Q: What does ML-DFT-r2SCAN give for LiAg2Bi3Se6 (C2/m)?
A: The mean electron effective mass is 0.227 m_e.

Task: estimate the ML-r²SCAN+rVV10 result for Mn16Ga8I21Cl3 (C2221).
Answer: mean electron effective mass 1.85 m_e

Q: What does ML-DFT-r2SCAN give for SrCaTe2 (R-3)?
A: The mean electron effective mass is 0.41 m_e.

Q: What does ML-DFT-r2SCAN give for CaSnGe2O6 (#15)?
A: The mean electron effective mass is 1.02 m_e.